# Predictions of a model fitted to DFT for known or invented materials

Calculations on amorphous Si$_{0.71}$H$_{0.29}$ (mass density 1.953 g cm⁻³) with ML-r²SCAN+rVV10 (remark: a learned potential made the glass) yield an energy of formation of 0.22 eV per atom. With ML-r²SCAN+rVV10, we obtain for amorphous La$_{2}$O$_{3}$-PbO-SiO$_{2}$-Nb$_{2}$O$_{5}$ (28.2 mol% SiO$_{2}$, 27.5 mol% La$_{2}$O$_{3}$ and 13.4 mol% Nb$_{2}$O$_{5}$, balance PbO) (remark: a learned potential made the glass) an energy of formation of -3.05 eV per atom. With ML-r²SCAN+rVV10, we obtain for amorphous Ge$_{7}$Si$_{76}$Te$_{17}$ (remark: a learned potential made the glass) an energy of formation of 0.16 eV per atom. Calculations on amorphous Al$_{55}$H$_{6}$P$_{9}$Si$_{30}$ (mass density 2.029 g cm⁻³) with ML-r²SCAN+rVV10 (remark: a learned potential made the glass) yield an energy of formation of 0.05 eV per atom.